Zr [P63/mmc], dilute Th solute / ML-DFT-r2SCAN / heat of solution from its element 0.41 eV
amorphous Nb–In–Sb–S (28 at.% Nb, 12 at.% In, 15 at.% Sb and 45 at.% S) / ML-r²SCAN+rVV10 (remark: a learned potential made the glass) / Young's modulus 52.0 GPa
Ba10Al3Ge7 [P63/mcm] / ML-DFT-HSE06 / predicted band gap 0.00 eV
junction between AlxGa1−xN (x = 0.75) and InxAl1−xN (x = 0.0625), (0001) orientation, at the in-plane lattice constant of Al0.625Ga0.375N / ML-HSE06 + SOC (remark: this method failed a lab check) / electron barrier from the first layer into the second 0.01 eV
NaYBr4 (100) [C2/m, no. 12] / ML-r²SCAN+rVV10 / ionization energy 7.49 eV
TlLaO2Br2 [Amm2, no. 38] / ML-DFT-r2SCAN / electronic permittivity by r2SCAN 4.79
NbN/Si(001) interface / ML-DFT-r2SCAN / interface energy 0.56 J/m²
Ra4Cd6Sn2H18Ru3 [R-3] / ML-DFT-r2SCAN / predicted band gap 1.22 eV
Bi2S2Se [I-43m, no. 217], Bi on the Se site, in the growth regime where the defect forms most readily / ML-r²SCAN+rVV10 with HSE06 band edges (remark: further charges may be stable) / formation energy with Fermi level in mid gap 0.88 eV
amorphous Co–La (72 at.% Co and 28 at.% La) / ML-DFT-r2SCAN (remark: a learned potential made the glass) / formation energy 0.04 eV/atom
Ni2VPb [I4/mmm] / ML-r²SCAN, from the Fermi surface / mean plasma frequency 2.94 eV
Pt2SmAl3O8 [Pmm2, no. 25] / ML-DFT-r2SCAN (remark: without LO-TO splitting) / highest zone-center phonon 813 cm⁻¹
Zr2Rh4Ir2B [I4/mmm] / ML-DFT-r2SCAN / plasma frequency 4.30 eV
Ru3Os/a-HfSiO4 / ML-DFT-r2SCAN (remark: a learned potential made the glass) / unrelaxed work of separation 1.10 J/m²
ThNiZn (331) [F-43m, no. 216] / ML-DFT-r2SCAN / surface energy 1.30 J/m²
LiZn2InTe4 [Cmcm] / ML-TASK / predicted band gap 2.16 eV
monoclinic CaGa4O7(100)/cubic BaSe(100) interface / ML-r²SCAN+rVV10 with HSE06 band edges / valence offset (film less substrate) -1.73 eV
TiFe2B [Cmcm, no. 63] / ML-DFT-r2SCAN / formation energy -0.36 eV per atom
body-centered tetragonal indium, Co at infinite dilution / ML-DFT-r2SCAN / heat of solution from its element 1.48 eV
Ba4N2BrCl [R-3m, no. 166] / ML-DFT-r2SCAN / hole mass 2.68 m_e
C12H14N2S6 [P-1, no. 2] / ML-r²SCAN+rVV10 / hole mass 4.4 m_e
Sc2CrCu [P4/mmm, no. 123] / ML-DFT-r2SCAN / shear modulus 40.2 GPa
amorphous SiInOx (Si:In = 89:11) / ML-r²SCAN+rVV10 (remark: a learned potential made the glass) / Young's modulus 65 GPa
Hg solute in Al at 450 K / ML-DFT-r2SCAN / free energy of segregation to grain boundaries -0.45 eV